# Output of a DFT surrogate for real and hypothetical materials (not first-principles results)

Calculations on CoNiPdGa (#216) with ML-r2SCAN yield a cohesion energy calculated with SO coupling of 4.26 eV/atom.
With ML-r2SCAN, we obtain for LiNd2TaO6 (#14) (300 K) a constant-volume volumetric heat capacity ρc_v of 2.62 MJ/(m³ K).